Surrogate-model predictions for real and hypothetical materials (not calculations).

We ran ML-r²SCAN+D3 on glassy S62Si26Sn12 (remark: a learned potential made the glass) and found that its formation energy is -0.55 eV/atom.